Approximate values from a learned model for materials that may not exist (not calculations).

Ga3 O14 Sb1 Si2 Sr3 [P321, No. 150], Mg$_{\mathrm{Ga}}$ by ML-r2SCAN with HSE06 band edges (remark: further charges may be stable) => ε(-/0) − E$_{v}$ 1.71 eV